Calculated results with some random noise added

Q: What does approximate HSE06 give for Sr on the Zr site in monoclinic ZrO2 (space group P21/c) (remark: the host may rearrange around Sr_Zr(+2); the host may rearrange around Sr_Zr(0))?
A: The +2/0 thermodynamic level (from VBM) is 0.36 eV.